Estimates, from a fitted model

# ML-estimated band gap [electron volts]; ML-estimated thermal conductivity [W/(m K)]; ML-estimated highest phonon frequency [cm-1]; ML-estimated nanoindentation hardness [GPa]
Cl$_6$CsRe = 1.42 0.99 380 1.1
C$_3$CeK$_3$O$_6$ = 3.44 1.69 1500 3.0
Al$_{0.29}$Ga$_{0.71}$P = 2.35 29.9 430 8
Sc$_2$SrTe$_4$ = 1.02 1.28 230 2.2
AgPS$_4$Sr = 3.13 0.83 550 2.0
TlIn0.31Ga0.69Te2 = 0.91 0.437 220 1.0
orthorhombic AlBa$_2$SmTe$_5$ [Cmc2$_1$] = 1.43 0.57 300 1.9
CoNaS$_2$ = 1.03 4.64 380 2.7
Ir$_4$O$_4$Se$_3$ = 0.85 10.4 560 7.6
Cs$_3$Sb$_{1.07}$Bi$_{0.93}$Br$_9$ = 2.38 0.248 210 0.57
K$_{0.06}$Cs$_{0.94}$Er$_2$AsS$_7$ = 2.47 0.83 460 2.2
K3In3Ge7Se20 = 2.20 0.68 320 2.2
Ag1.9Cu0.1S = 1.20 0.303 310 0.42
H2Sr3Ge4O12 = 5.03 2.43 1600 5.5
AlCdLiS$_3$ = 3.85 2.63 470 2.1
As$_{0.92}$Nb$_{0.08}$S = 1.87 1.40 420 0.9